However they are worded, all statements below give machine-learned estimates of the named method's results, not calculations or measurements. Some random noise has been added.

The table lists the estimated DFT (r2SCAN) minimum segregation energy (interface minus semiconductor interior, at the most favourable site) for the silver interstitial at an interface site in the Hf₅Ge₃/Si(110) stack (remark: an idealized interface) as about -3.05 eV.
Within the estimated DFT (r2SCAN) approximation, the segregation energy (negative when the best interface site is more stable than a site inside the semiconductor) for substitutional germanium at the buried interface of FeCo₂Si (Heusler type)-covered Si(110) (remark: an idealized interface) takes the value -0.1 eV.
In the case of the aluminum-on-Si substitution at the interface of Hf₅Ge₃ (Mn5Si3 type) on Si(111) (remark: an idealized interface), the minimum segregation energy (interface minus semiconductor interior, at the most favourable site) from estimated DFT (r2SCAN) is -1.6 eV.
With exchange and correlation described by estimated DFT (r2SCAN), the interface segregation energy (referenced to the dopant inside the semiconductor, negative if the best interface site attracts it) for an extra manganese atom between lattice sites at the boundary between Si(100) and a film of BaSi₆ (remark: an idealized interface) is -0.3 eV.
Method: estimated DFT (r2SCAN); property: segregation energy (energy change on moving the dopant from inside the semiconductor to its most stable interface site); structure: the ErLaO₃/Si(100) interface with substitutional tin on the Si site (remark: an idealized interface; a learned potential made the glass); value: 0.4 eV.
Estimated best-site segregation energy for an interstitial nitrogen atom at the interface of Si(111) with an overlayer of TiN (remark: an idealized interface) (estimated DFT (r2SCAN)): -2.65 eV.
